Surrogate-model predictions

Sc2C(0001) on top of LiCoO2(0001) was studied in ML-predicted r2SCAN+rVV10 (remark: this method failed a lab check: work of separation), where its work of separation per unit area equals 0.84 J/m².
P-421m BaTe3(100) on P4mm BaTiO3(110) was studied in ML-predicted r2SCAN+rVV10, where its work of separation per unit area equals 0.33 J/m².
Pt(111) on top of LuPd(100) was studied in ML-predicted r2SCAN+rVV10, where its work of separation per unit area equals 5.28 J/m².
Within ML-predicted r2SCAN+rVV10, NbRu(110) on top of ZnSiAs2(110) (remark: this method failed a lab check: work of separation) is found to have a work of separation per unit area of 2.83 J/m².
Within ML-predicted r2SCAN+rVV10, CoPt(101) on top of AlAs(111)A (remark: this method failed a lab check: work of separation) is found to have a work of separation per unit area of 1.95 J/m².
Ti(0001) on top of FePt(001) was studied in ML-predicted r2SCAN+rVV10, where its work of separation per unit area equals 6.16 J/m².
cubic GeTe(110) on top of Ca2Ta2O7(110) was studied in ML-predicted r2SCAN+rVV10, where its work of separation per unit area equals 0.47 J/m².
Within ML-predicted r2SCAN+rVV10, TlInTe2(211) on top of La2O2Te(103) is found to have a work of separation per unit area of 0.69 J/m².